Surrogate-model predictions

θ-Al2O3, nearest-neighbor pair of P in place of one O atom and a B_Al substitution | ML-predicted HSE06 | binding energy for all-neutral constituents: 1.1 eV
beta-Si3N4, 1NN complex of Br on the N sublattice with Se on the N sublattice | ML-HSE06 | association energy for Br_N(0) + Se_N(-1) → Br_N–Se_N(-1): 0.55 eV